Neural-network predictions for materials that may not exist (not first-principles results)

Q: What does ML-PBEsol give for Ce₄TiO₄Se₄ (space group No. 13)?
A: The estimated bandgap is 0.00 eV.

Task: estimate the ML-HSE06 result for Li4NiTi4O12 (space group P4bm).
Answer: estimated bandgap 2.21 eV

Task: estimate the ML-r2SCAN+rVV10 result for HgRh₂Se₄ (space group No. 227).
Answer: shear modulus G 29.3 GPa

Q: What does ML-r2SCAN give for Ac4SbS3 (space group R-3m)?
A: The estimated bandgap is 0.00 eV.

Task: estimate the ML-r2SCAN result for the sulfur–dysprosium anti-site defect pair in DyLuO₂S (space group No. 156) (charge: 0).
Answer: formation energy of a close antisite pair 10.42 eV

Q: What does ML-RPBE give for the (001) facet of Pd₄GaGe₃ (space group No. 6)?
A: The energy of oxygen adsorption with the revised Perdew–Burke–Ernzerhof (RPBE) functional is 0.86 eV.

Task: estimate the ML-r2SCAN+rVV10 result for amorphous SiN₁.₄₃₉ (2.651 g/cc) (remark: a learned potential made the glass).
Answer: formation energy relative to the pure elements -0.98 eV per atom

Task: estimate the ML-r2SCAN and HSE06 result for sodium calcium orthosilicate (Na₂CaSiO₄) (space group No. 198).
Answer: ε_s 7.5